Surrogate-model predictions

Within ML-predicted r2SCAN+rVV10, a Sn(100) coating on Y2SiO5(001) (remark: this method failed a lab check: a work of adhesion's change between two substrates) is found to have a work of separation of 0.64 J/m². Within ML-predicted r2SCAN+rVV10, a Ni3C(01-12)/FeCo(110) stack is found to have a work of separation of 4.07 J/m². Within ML-predicted r2SCAN+rVV10, a Ta4AlC3(0001)/Ir2Si(100) stack is found to have a work of separation of 5.59 J/m². Fd-3m LaPt2(111) on R-3 MgPSe3(0001) was studied in ML-predicted r2SCAN+rVV10 (remark: this method failed a lab check: work of separation), where its work of separation equals 1.44 J/m². Within ML-predicted r2SCAN+rVV10, Pt(111) on W2B(101) (CuAl2 structure) (remark: this method has passed no lab check, and failed one on pairs that react) is found to have a work of separation of 5.25 J/m². Within ML-predicted r2SCAN+rVV10, a CuSe2(001)/ZrS2(0001) stack (remark: this method failed a lab check: work of separation) is found to have a work of separation of 0.29 J/m². Within ML-predicted r2SCAN+rVV10, an Y(0001) coating on TaN-terminated tungsten carbide-structured TaN(10−11) (remark: this method has passed no lab check, and failed one on pairs that react) is found to have a work of separation of 3.62 J/m². P63/mmc Os(0001) on I4/mcm Zr2Ni(101) was studied in ML-predicted r2SCAN+rVV10, where its work of separation equals 4.7 J/m². Within ML-predicted r2SCAN+rVV10, a Mo3Al2C(110)/W5Si3(110) stack is found to have a work of separation of 4.61 J/m². Within ML-predicted r2SCAN+rVV10, an YSb(100)/cubic CuI(100) stack (remark: this method failed a lab check: work of separation) is found to have a work of separation of 0.88 J/m². Pm-3m CuAu3(100) on Fm-3m NdTe(100) was studied in ML-predicted r2SCAN+rVV10, where its work of separation equals 1.72 J/m². Within ML-predicted r2SCAN+rVV10, an Ac(111)/TiSi2(021) (Cmcm) stack is found to have a work of separation of 2.56 J/m². a Pb(110)/hexagonal BN(0001) stack was studied in ML-predicted r2SCAN+rVV10 (remark: this method failed a lab check: work of separation), where its work of separation equals 0.3 J/m². a SiO2(100) (I-42d)/SrTe(100) stack was studied in ML-predicted r2SCAN+rVV10, where its work of separation equals 1.33 J/m². Within ML-predicted r2SCAN+rVV10, a Ni3S2(10-11)/SiSe2(110) stack (remark: this method failed a lab check: work of separation) is found to have a work of separation of 0.57 J/m². Within ML-predicted r2SCAN+rVV10, a Co2MnGa(110)/Ag2F(10-10) stack is found to have a work of separation of 2.19 J/m².